{"formula": "In0.3125Al0.6875Sb/Al0.75Ga0.25As0.0625Sb0.9375 on InAs(001)", "xc": "ML-HSE06+SOC", "remark": "this method failed a lab check", "barrier height for electrons going from In₀.₃₁₂₅Al₀.₆₈₇₅Sb to Al₀.₇₅Ga₀.₂₅As₀.₀₆₂₅Sb₀.₉₃₇₅ [eV]": 0.0}